These calculated values have been blurred a little, so none is exact.

If approximate HSE06 is used for Ge on In's site next to interstitial H in bixbyite In2O3 (Ia-3), the resulting pair binding energy (neutral defects, isolated defects minus complex) is -0.26 eV.
Turning to a defect pair of lanthanum incorporated on the hafnium sublattice and an oxygen monovacancy in HfSiO4 (hafnium silicate) (I4_1/amd), the approximate HSE06 pair binding energy (neutral defects, isolated defects minus complex) amounts to 3.3 eV.
Result for La on Ca's site next to O on F's site in CaF2 (Fm-3m), approximate HSE06 level, pair binding energy (neutral defects, isolated defects minus complex): about 5.15 eV.
Approximate HSE06 predicts the pair binding energy (neutral defects, isolated defects minus complex) for a defect pair of nitrogen incorporated on the oxygen sublattice and scandium incorporated on the magnesium sublattice in B1 magnesium oxide to be about 4.59 eV.
